Estimates, from a fitted model

Columns: ML-estimated incompressibility [GPa]; ML-estimated melting point [K]; ML-estimated linear thermal expansion coefficient [10⁻⁶/K]; ML-estimated characteristic Debye temperature [K]
Mg0.99As0.01H2O2 39.6 1012 14.4 576
Ba3MoNb0.94Sb0.06O8.5 68 1715 12.9 324
CrCoRh 207 1621 11.6 469
Mn3Cu0.8C0.2N0.83 136 1372 12.7 445
Cr4Co6Se9S30 27.9 789 16.4 263
CeCo5Sn 129 1420 12.5 292
Sr4O5 92 1963 13.8 390
FeSb1.99As0.01 85 1132 12.8 345